Wherever a method is named below, the value is a machine-learned estimate of what it would give, not a calculation or measurement. Some random noise has been added.

Estimated complex binding energy (neutral defects, positive = bound) for gallium on the silicon site neighboring vanadium on the germanium site in zinc-blende SiGe (ordered arrangement of the alloy atoms) (estimated HSE06 hybrid DFT): about 1.2 eV.
Density functional theory with estimated HSE06 hybrid DFT puts the binding energy of the complex (neutral defects, positive if bound) for Li on Ge's site next to interstitial N in diamond-cubic Ge (Fd-3m) at 1.9 eV.
Density functional theory with estimated HSE06 hybrid DFT puts the overall binding energy for the Bi2Sn2V cluster in silicon-I (remark: all defects neutral) at 4.71 eV.
In this work, the binding energy of the added interstitial for the dopant-decorated vacancy N2V in elemental silicon-I after capturing an extra sodium atom between lattice sites (remark: all defects neutral) at the estimated HSE06 hybrid DFT level is 3.5 eV.
The binding energy (positive if they attract) (between neutral defects) obtained with estimated HSE06 hybrid DFT for the Pd_i-Ru_i associate in Ge is 1.2 eV.
Using estimated HSE06 hybrid DFT, we find that the E$_{b}$ (neutral defects, > 0 is attractive) for a Hf–Pt defect pair ($\mathrm{Hf_{i}}$–$\mathrm{Pt_{i}}$) in zincblende SiGe (ordered alloy phase) is 1.21 eV.
Estimated HSE06 hybrid DFT binding energy (positive if they attract) (between neutral defects) for nickel in an interstitial position paired with substitutional tantalum in germanium: 1.69 eV.
In the case of the Hf–Ni complex (Hf<sub>i</sub>–Ni<sub>Ge</sub>) in Ge, the binding energy (positive if they attract) (between neutral defects) from estimated HSE06 hybrid DFT is about 2.16 eV.
Turning to an extra hafnium atom between lattice sites bound to a vacancy whose nearest neighbours include two Mg in diamond cubic Si (Fd-3m), the estimated HSE06 hybrid DFT sequential binding energy (energy with which the preformed neutral cluster holds one further neutral interstitial) amounts to 2.2 eV.
Note on a Ru–Zn defect pair (Ru_{i}–Zn_{Ge}) in α-germanium: E_bind (neutral defects, positive if bound) with estimated HSE06 hybrid DFT is about 1.7 eV.
Q: What is the estimated HSE06 hybrid DFT binding energy (positive if they attract) (between neutral defects) for Cd on Si's site next to O on Si's site in diamond cubic Si (Fd-3m)? A: about 2.5 eV.
[estimated HSE06 hybrid DFT] The binding energy (positive if they attract) (between neutral defects) for the Ca_{Si}–Nb_{i} center in diamond cubic Si (Fd-3m) is 2.95 eV.
According to estimated HSE06 hybrid DFT, the binding energy (positive if they attract) (between neutral defects) for a substitutional Br dopant complexed with a substitutional Co dopant (BrSi–CoSi) in diamond cubic elemental silicon (Fd-3m, No. 227) equals about 2.3 eV.
The capture energy (drop in energy on adding one neutral interstitial to the neutral cluster) that estimated HSE06 hybrid DFT assigns to iron at an interstitial site bound to the BeV cluster in diamond-cubic Ge is 3.61 eV.
Our estimated HSE06 hybrid DFT estimate of the binding energy (positive if they attract) (between neutral defects) for a S interstitial defect next to a Fe-on-Si substitution in zinc-blende Si₀.₅Ge₀.₅ (an ordered alloy) is 0.6 eV.
